Estimates, from a fitted model

Columns: ML-estimated Debye temperature [K]; ML-estimated formation enthalpy [eV/atom]; ML-estimated fusion temperature [K]
La3Co4Fe13 | 304 -0.05 1368
LaIn2Ag2 (space group I4/mmm, tetragonal) | 197 -0.39 1250
Mn2.394Ti0.266Rh5B2 (space group P4/mbm, tetragonal) | 369 -0.46 1711
HfVTi | 212 -0.04 1683
Ba2MgS5O18 | 348 -2.15 927
Rh15Pt2S15 | 337 -0.47 1477
Ti3Al0.8Ga0.2 | 474 -0.28 1745
SrMg2P2 | 424 -1.13 1838
SrRuO2 | 394 -2.01 1809
Au0.35Pd0.65C2 | 309 0.28 1354
Cs3GaCl6 | 138 -2.03 773
TaRuGe | 278 -0.46 1938
ClH8Na2CsOF5 | 255 -1.68 488
Ba5In4Sb5 | 168 -0.82 1231
Cu2P | 328 -0.13 1174
V0.99Co1.01In | 339 -0.08 1338